Y$_{2}$Zr$_{6}$GeN$_{9}$ [P6$_{3}$/mmc] by ML-PBEsol with spin–orbit coupling -> ρ(300 K) 56 micro-ohm cm
Ca₃IrBi₃ [#11] by ML-r²SCAN -> E$_{form}$ -0.67 eV/atom
Na$_{2}$HfSi$_{2}$O$_{7}$ [P-1], Hf-site Cr by ML-HSE06 (remark: further charges may be stable) -> (0/-1) charge transition level above the VBM 2.46 eV
HgCdSSe(11-20) surface [R3m] by ML-r2SCAN+rVV10 -> ionization potential 5.78 eV
amorphous SiO2/HfO2 with an oxide layer of 75% Pr and 25% Zr by ML-r²SCAN (remark: a learned potential made the glass; this method failed a lab check; the HfO2 is largely crystalline) -> ΔV$_{th}$ -0.493 V
LaMgZn$_{5}$ [Pnma] by ML-r²SCAN -> plasma frequency 3.09 eV
CaGeB$_{2}$S$_{6}$ [P1] by ML-r²SCAN (remark: without LO-TO splitting) -> ω$_{max}$(Γ) 688 cm^-1
Sn dissolved in Cu at 800 K by ML-r²SCAN -> free energy of solute segregation to grain boundaries -0.60 eV
film of 3C-Ag(100) on β-ThCl$_{4}$(101) by ML-r2SCAN+rVV10 with HSE06 band edges (remark: this method failed a lab check) -> barrier height Φ$_{Bn}$ 0.94 eV
LiS$_{2}$ [C2/m] by ML-HSE06+D3 -> E$_{form}$ -0.66 eV/atom
Rb$_{2}$TiW$_{3}$O$_{12}$ [R-3m] by ML-HSE06 -> estimated E$_{gap}$ 3.74 eV
Y$_{4}$BiAs$_{2}$ [Cmcm] by ML-r²SCAN -> ρ(300 K) 100 micro-ohm cm
amorphous 60Bi$_{2}$O$_{3}$-40TeO$_{2}$ (mol%) by ML-r2SCAN with HSE06's shift (remark: a learned potential made the glass; this method failed a lab check) -> estimated optical band gap E$_{g}$ from the Tauc plot 3.26 eV
amorphous Ge$_{47}$Si$_{19}$Se$_{34}$ by ML-r2SCAN+rVV10 (remark: a learned potential made the glass) -> ΔE$_{f}$ -0.04 eV/atom
Y dissolved in Pd at 900 K by ML-r²SCAN -> free energy of solute segregation to grain boundaries -0.38 eV
Li$_{5}$Ge$_{3}$Sb(010) surface [Amm2] by ML-r²SCAN -> workfunction 3.55 eV
double-layer LaHBr$_{2}$ by ML-r2SCAN+rVV10 (remark: this method failed a lab check) -> work of separation 0.212 J/m²
amorphous Si71C13H7N9 at 2.044 g/cm³ by ML-r2SCAN+rVV10 (remark: a learned potential made the glass) -> Young's modulus 96 GPa
NbSc on amorphous ZrO2 by ML-r²SCAN (remark: a learned potential made the glass) -> unrelaxed work of separation 4.61 J/m²
Sn$_{2}$GeAs$_{3}$ [P-3m1] by ML-r²SCAN -> bulk elastic modulus 66 GPa
SrZrO3/La0.5Bi0.5LuO3 on SrHf0.75Sn0.25O3(001) by an ML model of a dielectric-dependent hybrid with spin–orbit coupling (remark: this method failed a lab check) -> band offset VBM(first layer) − VBM(second layer) -1.39 eV
SiO$_{2}$ with an Au$_{3}$Ta overlayer by ML-r²SCAN (remark: a learned potential made the glass) -> unrelaxed work of separation 0.12 J/m²
Pb5SnS6 [C2/m], S vacancy, in the growth that favours it most by ML-r2SCAN+rVV10 with HSE06 band edges (remark: further charges may be stable) -> formation energy with the Fermi level at midgap 0.98 eV
cubic Ca$_{3}$BiN(110) covered by α-Co$_{2}$Si(001) by ML-r2SCAN+rVV10 (remark: this method failed a lab check) -> work of separation 1.52 J/m²
Ca$_{2}$Hf$_{3}$O$_{8}$ [C2/m], O-site C by ML-r2SCAN with HSE06 band edges (remark: further charges may be stable) -> (+1/0) charge transition level above the VBM 2.86 eV
amorphous SiO$_{2}$/HfO$_{2}$ with a mixed-oxide dipole layer (75% Zr, 25% Ga) by ML-r²SCAN (remark: a learned potential made the glass; this method failed a lab check; the HfO2 is largely crystalline) -> ΔV$_{th}$ -0.048 V
NiRuRhPt [I-4m2] by ML-r²SCAN -> estimated E$_{gap}$ 0.00 eV
HfGe$_{53}$ [F-43m] by ML-HSE06 -> high-frequency relative permittivity 15.6
Y$_{4}$Zr$_{4}$Ta$_{3}$Ge$_{2}$Pt$_{4}$ [C2/c] by ML-HSE06 -> estimated E$_{gap}$ 0.00 eV
Cs$_{2}$CuO$_{3}$ [Cmcm], evaluated at temperature T = 300 K by ML-r2SCAN+U -> κ$_{L}$ (isotopically pure) 1.48 W m⁻¹ K⁻¹
FeGe on Si(111) by ML-r²SCAN -> interface energy E$_{int}$ 1.14 J/m²
Ca3Lu3Ge3P5O26 [Ia-3d] by ML-HSE06 -> high-frequency relative permittivity 2.99